# Values estimated by a neural network (not first-principles results)

As2TeS2 [#59] / ML-r2SCAN+rVV10 / bulk modulus: 23 GPa